ML-r2SCAN+rVV10 predicts that a-S-Sb-In-Lu (28 at.% Sb, 14 at.% In and 4 at.% Lu, balance S) (remark: a learned potential made the glass) has a formation energy relative to the pure elements of -0.42 eV atom⁻¹.

ML-r2SCAN+rVV10 gives a-Si-Sr-H-N (18 at.% Sr, 11 at.% H and 6 at.% N, balance Si, 2.414 g/cm3) (remark: a learned potential made the glass) a formation energy relative to the pure elements of -0.21 eV atom⁻¹.

ML-r2SCAN+rVV10 gives amorphous gallium germanium zinc tungsten oxide (Ga$_{0.34}$Ge$_{0.27}$Zn$_{0.25}$W$_{0.14}$O$_{1.72}$) (remark: a learned potential made the glass) a formation energy relative to the pure elements of -1.88 eV atom⁻¹.

ML-r2SCAN+rVV10 gives amorphous In42Si31Ga27 oxide (remark: a learned potential made the glass) a formation energy relative to the pure elements of -2.23 eV atom⁻¹.

ML-DFT (r2SCAN) gives amorphous W68Ti32 (remark: a learned potential made the glass) a formation energy relative to the pure elements of 0.28 eV atom⁻¹.

ML-r2SCAN+rVV10 predicts that amorphous Te35Nb33Zn32 oxide (remark: a learned potential made the glass) has a formation energy relative to the pure elements of -1.96 eV atom⁻¹.

ML-r2SCAN+rVV10 gives a-Si$_{0.198}$C$_{0.744}$N$_{0.058}$:H (14 at.% H, 2.363 g/cm3) (remark: a learned potential made the glass) a formation energy relative to the pure elements of 0.29 eV atom⁻¹.

ML-r2SCAN+rVV10 predicts that amorphous aluminum titanium lanthanum oxide (Al$_{0.55}$Ti$_{0.23}$La$_{0.22}$O$_{1.615}$) (remark: a learned potential made the glass) has a formation energy relative to the pure elements of -3.40 eV atom⁻¹.

ML-r2SCAN+rVV10 gives a-In-Te-Sn (38 at.% Te and 12 at.% Sn, balance In) (remark: a learned potential made the glass) a formation energy relative to the pure elements of -0.17 eV atom⁻¹.

ML-r2SCAN+rVV10 predicts that a-S-Sc-Ge (27 at.% Sc and 21 at.% Ge, balance S) (remark: a learned potential made the glass) has a formation energy relative to the pure elements of -1.16 eV atom⁻¹.

ML-r2SCAN+rVV10 predicts that a-HfTiAlON (16.2 at.% Hf, 14.3 at.% Ti, 9.1 at.% Al, 32 at.% O and 28.4 at.% N) (remark: a learned potential made the glass) has a formation energy relative to the pure elements of -2.56 eV atom⁻¹.

ML-r2SCAN+rVV10 predicts that amorphous La74Ta16Zn10 oxide (remark: a learned potential made the glass) has a formation energy relative to the pure elements of -3.47 eV atom⁻¹.

ML-r2SCAN+rVV10 gives a-Se-Sb-As-Si (18 at.% Sb, 13 at.% As and 3 at.% Si, balance Se) (remark: a learned potential made the glass) a formation energy relative to the pure elements of -0.10 eV atom⁻¹.

ML-r2SCAN+rVV10 predicts that amorphous aluminum silicon yttrium oxide (Al$_{0.42}$Si$_{0.34}$Y$_{0.24}$O$_{1.67}$) (remark: a learned potential made the glass) has a formation energy relative to the pure elements of -3.29 eV atom⁻¹.

ML-r2SCAN+rVV10 gives amorphous In50Zn30Ag20 oxide (remark: a learned potential made the glass) a formation energy relative to the pure elements of -1.51 eV atom⁻¹.

ML-r2SCAN+rVV10 predicts that a-Te-S-Bi-Ga (16 at.% S, 11 at.% Bi and 11 at.% Ga, balance Te) (remark: a learned potential made the glass) has a formation energy relative to the pure elements of -0.13 eV atom⁻¹.

ML-r2SCAN+rVV10 predicts that amorphous zirconium lanthanum hafnium tin oxide (Zr$_{0.63}$La$_{0.14}$Hf$_{0.12}$Sn$_{0.11}$O$_{1.93}$) (remark: a learned potential made the glass) has a formation energy relative to the pure elements of -3.49 eV atom⁻¹.

ML-r2SCAN+rVV10 gives amorphous calcium aluminum boron oxide (Ca$_{0.48}$Al$_{0.44}$B$_{0.08}$O$_{1.26}$) (remark: a learned potential made the glass) a formation energy relative to the pure elements of -3.21 eV atom⁻¹.

ML-r2SCAN+rVV10 gives amorphous Sn39S61 (remark: a learned potential made the glass) a formation energy relative to the pure elements of -0.32 eV atom⁻¹.

ML-r2SCAN+rVV10 gives amorphous tellurium aluminum tungsten zinc oxide (Te$_{0.47}$Al$_{0.35}$W$_{0.11}$Zn$_{0.07}$O$_{1.865}$) (remark: a learned potential made the glass) a formation energy relative to the pure elements of -1.95 eV atom⁻¹.

ML-r2SCAN+rVV10 predicts that a-SiTaON (29.1 at.% Si, 5.1 at.% Ta, 55.2 at.% O and 10.5 at.% N) (remark: a learned potential made the glass) has a formation energy relative to the pure elements of -2.59 eV atom⁻¹.

ML-r2SCAN+rVV10 predicts that a-Se-Sb-As (28 at.% Sb and 9 at.% As, balance Se) (remark: a learned potential made the glass) has a formation energy relative to the pure elements of -0.13 eV atom⁻¹.

ML-r2SCAN+rVV10 gives a-Zr-Ti-La-O (cation ratio Zr:Ti:La = 83:12:5) (remark: a learned potential made the glass) a formation energy relative to the pure elements of -3.64 eV atom⁻¹.

ML-DFT (r2SCAN) gives Cu-Ta-Zr amorphous alloy (17 at.% Ta and 15 at.% Zr, balance Cu) (remark: a learned potential made the glass) a formation energy relative to the pure elements of 0.04 eV atom⁻¹.

ML-r2SCAN+rVV10 gives a-AlPON (19.7 at.% Al, 18.2 at.% P, 36.7 at.% O and 25.5 at.% N) (remark: a learned potential made the glass) a formation energy relative to the pure elements of -2.07 eV atom⁻¹.

ML-r2SCAN+rVV10 predicts that a-La-Mg-O (cation ratio La:Mg = 86:14) (remark: a learned potential made the glass) has a formation energy relative to the pure elements of -3.54 eV atom⁻¹.

ML-r2SCAN+rVV10 predicts that amorphous silicon lanthanum indium oxide (Si$_{0.6}$La$_{0.34}$In$_{0.06}$O$_{1.8}$) (remark: a learned potential made the glass) has a formation energy relative to the pure elements of -3.22 eV atom⁻¹.

ML-r2SCAN+rVV10 predicts that amorphous Ti41Y27Al24Sr8 oxynitride with 10% N (remark: a learned potential made the glass) has a formation energy relative to the pure elements of -3.29 eV atom⁻¹.

ML-r2SCAN+rVV10 gives amorphous bismuth silicon oxide (Bi$_{0.62}$Si$_{0.38}$O$_{1.69}$) (remark: a learned potential made the glass) a formation energy relative to the pure elements of -2.03 eV atom⁻¹.

ML-r2SCAN+rVV10 predicts that amorphous germanium zinc indium oxide (Ge$_{0.46}$Zn$_{0.28}$In$_{0.26}$O$_{1.59}$) (remark: a learned potential made the glass) has a formation energy relative to the pure elements of -1.72 eV atom⁻¹.

ML-r2SCAN+rVV10 predicts that amorphous Sb28Al11Se61 (remark: a learned potential made the glass) has a formation energy relative to the pure elements of -0.37 eV atom⁻¹.

ML-r2SCAN+rVV10 gives amorphous Sn48Ga39Zn13 oxide (remark: a learned potential made the glass) a formation energy relative to the pure elements of -1.82 eV atom⁻¹.